CdHfO2(OH)2 (space group Cm)
functional: ML-DFT-r2SCAN
rigidity modulus: 38 GPa

tetragonal ZnBeSi2P4 (space group No. 121)
functional: ML-r2SCAN+rVV10
rigidity modulus: 68 GPa